* tetragonal Ni3P(110) deposited on cubic NaF(100): ML-r2SCAN+rVV10 with HSE06 band edges (remark: this method failed a lab check) Schottky barrier to the conduction band 3.53 eV
* tetragonal In(001) deposited on rhombohedral KNdTe2(10-14): ML-r2SCAN+rVV10 with HSE06 band edges (remark: this method failed a lab check; 4f levels left out) Schottky barrier to the conduction band 0.58 eV
* I4/m Ti4O5(100) on I4/mmm Sr4As2O(001): ML-r2SCAN+rVV10 with HSE06 band edges (remark: this method failed a lab check) Schottky barrier to the conduction band 0.13 eV
* Fm-3m Pt(110) on Cmc21 BaMgF4(010): ML-r2SCAN+rVV10 with HSE06 band edges (remark: this method failed a lab check) Schottky barrier to the conduction band 3.72 eV
* hexagonal AuSn(0001) deposited on cubic MgAl2O4(100), lattice match 2: ML-r2SCAN+rVV10 with HSE06 band edges (remark: this method failed a lab check) Schottky barrier to the conduction band 3.14 eV
* C2/m Pt3Si(10-1) on C2/m MgMoO4(110): ML-r2SCAN+rVV10 with HSE06 band edges (remark: this method failed a lab check) Schottky barrier to the conduction band 1.55 eV
* Im-3m Cr(110) on P-3c1 Mg4Ta2O9(0001): ML-r2SCAN+rVV10 with HSE06 band edges (remark: this method failed a lab check) Schottky barrier to the conduction band 2.06 eV
* rhombohedral Pd20Te7(11-20) deposited on rhombohedral Ba3V2O8(0001): ML-r2SCAN+rVV10 with HSE06 band edges (remark: this method failed a lab check) Schottky barrier to the conduction band 2.31 eV
* Fm-3m Pt(100) on Fm-3m LiI(100), fit 2: ML-r2SCAN+rVV10 with HSE06 band edges (remark: this method failed a lab check) Schottky barrier to the conduction band 2.75 eV
* hexagonal MgB2(0001) deposited on orthorhombic InI(111): ML-r2SCAN+rVV10 with HSE06 band edges (remark: this method failed a lab check) Schottky barrier to the conduction band 0.93 eV
* cubic Al(100) deposited on cubic SrO(100): ML-r2SCAN+rVV10 with HSE06 band edges (remark: this method failed a lab check) Schottky barrier to the conduction band 1.32 eV
* tetragonal TiAl(101) deposited on cubic BN(111)B, lattice match 3: ML-r2SCAN+rVV10 with HSE06 band edges (remark: this method failed a lab check) Schottky barrier to the conduction band 3.37 eV
* hexagonal HfB2(10-11) deposited on InSe(0001) (P6_3/mmc): ML-r2SCAN+rVV10 with HSE06 band edges (remark: this method failed a lab check) Schottky barrier to the conduction band 0.04 eV
* Fm-3m Pt(111) on R-3m B6O(10-11): ML-r2SCAN+rVV10 with HSE06 band edges (remark: this method failed a lab check) Schottky barrier to the conduction band 1.69 eV
* Pa-3 CuS2(100) on P63/mmc YSF(10-10), fit 2: ML-r2SCAN+rVV10 with HSE06 band edges (remark: this method failed a lab check) Schottky barrier to the conduction band 1.89 eV
* cubic ThN(100) deposited on cubic SiGe(110): ML-r2SCAN+rVV10 with HSE06 band edges (remark: this method failed a lab check) Schottky barrier to the conduction band 1.01 eV